A fitted model's guesses for known or invented materials (not calculations):

barium lanthanum palladium oxide BaLaPd$_{2}$O$_{5}$ (P4/mmm) / ML-DFT (r2SCAN) / rms Fermi velocity: 3.58 ×10⁵ m/s
Ti$_{5}$Ge$_{3}$O (I4/mcm) / ML-DFT (r2SCAN) / rms Fermi velocity: 2.46 ×10⁵ m/s